Surrogate-model predictions for possibly hypothetical materials (not calculations):

| Formula | Space group | Functional | Unscreened Drude plasma frequency ħω_p [eV] |
|---|---|---|---|
| Co₅Nb₄TaHf₆P₆ | I4/m | ML-DFT-r2SCAN | 2.22 |
| Th2Sn2Te3Se | Cmmm | ML-r2SCAN+rVV10 | 3.34 |
| NiZrSbP | P-6m2 | ML-DFT-r2SCAN | 3.50 |
| Cu₃₃Al₁₄MgEr₁₂Y | P-62m | ML-DFT-r2SCAN | 3.27 |
| SiMoFe₂ | P4/mmm | ML-DFT-r2SCAN | 3.66 |
| Cu₃RhCa₄ | Pmm2 | ML-DFT-r2SCAN | 3.73 |
| La3Sc2Ti2Cu | Cmm2 | ML-DFT-r2SCAN | 2.10 |
| Ti4CuAs | P4/mcc | ML-DFT-r2SCAN | 2.54 |
| Mg3Mn2 | P4/mbm | ML-DFT-r2SCAN | 3.66 |
| Al₃Os₂Sr | Cmcm | ML-DFT-r2SCAN | 3.28 |
| Y2Ru2Al | Immm | ML-DFT-r2SCAN | 3.76 |
| InAu₈Sc | C2/m | ML-DFT-r2SCAN | 4.97 |
| ordered AgGa₀.₅Al₀.₅ | R3m | ML-DFT-r2SCAN | 7.87 |
| Cu₃FeZn₂Ti₃Na₃ | F-43m | ML-DFT-r2SCAN | 2.45 |
| Nb2Ge3 | Fdd2 | ML-DFT-r2SCAN | 3.23 |
| BaYBi2 | R-3m | ML-r2SCAN+rVV10 | 3.00 |